amorphous SiTaScO$_{x}$ (Si:Ta:Sc = 52:29:19) / an ML model of a learned potential / volumetric mass density: 4.0 g/cm3